Neural-network predictions for known or invented materials (not calculations).

Within ML-r²SCAN, crystalline NiTiN2 on amorphous Al2O3 (remark: a learned potential made the glass) is found to have an unrelaxed interfacial separation energy per unit area of 1.27 J/m^2.
amorphous Al53P25Si22 oxide was studied in ML-r2SCAN with HSE06's shift (remark: a learned potential made the glass; this method failed a lab check), where its estimated optical gap E_opt from Tauc extrapolation equals 6.72 eV.
Within ML-r2SCAN+rVV10 with HSE06 band edges, the W_Sb defect in Ag3SbSe2S2 [#5] (remark: further charges may be stable) is found to have a (1+/0) thermodynamic transition level above the valence band edge of 0.99 eV.
hexagonal MoSe2(0001)/rutile CoF2(100) was studied in ML-r2SCAN+rVV10 (remark: this method failed a lab check), where its work of separation equals 0.26 J/m^2.
Within ML-r²SCAN, RuNi4S4 [#121] is found to have a ħω_p of 2.72 eV.
Within ML-HSE, Al3AcB5O13 [#155] is found to have an estimated VBM–CBM gap of 0.23 eV.
amorphous Se-Te-In (24 at.% Te and 16 at.% In, balance Se) was studied in ML-r2SCAN+rVV10 (remark: a learned potential made the glass), where its material density equals 5.20 g/cm3.
Al on Ge's site in Mg2GeSe4 [Pnma] was studied in ML-r2SCAN with HSE06 band edges (remark: further charges may be stable), where its (0/1-) thermodynamic transition level above the valence band edge equals 0.39 eV.
Within ML-r2SCAN+U and HSE06, Hf2CO6 [P-1] is found to have an ε_inf of 3.72.
The Na_i defect in beryllium sulphide [#186] was studied in an ML model of the study of a defect (r2SCAN, against HSE06's band edges) (remark: further charges may be stable), where its energy of formation of the defect with the Fermi energy at the gap centre, in the growth limit that favours it equals 2.71 eV.
Within ML-r²SCAN, the (10-10) surface of Ag3ZnO2 [P31m] is found to have a γ_surf of 0.79 J/m^2.
amorphous Se-In-Sb-Al (18 at.% In, 11 at.% Sb and 7 at.% Al, balance Se) was studied in ML-r2SCAN+rVV10 (remark: a learned potential made the glass), where its material density equals 5.04 g/cm3.
the amorphous Ti0.8Be0.2O1.8/GaN interface was studied in ML-r2SCAN with hybrid band edges (remark: a learned potential made the glass; this method failed a lab check), where its conduction band offset (Ti0.8Be0.2O1.8 relative to GaN) equals 0.67 eV.
TiCa2OF6(100) [#12] was studied in ML-r2SCAN+U+rVV10, where its VBM depth below vacuum equals 8.20 eV.
trigonal La2O3(0001) with a cubic GaSb(110) overlayer was studied in ML-r2SCAN+rVV10 with HSE06 band edges, where its VBO (GaSb relative to La2O3) equals 2.95 eV.
Within ML-HSE, Li4SeO5 [#15] is found to have an estimated VBM–CBM gap of 4.62 eV.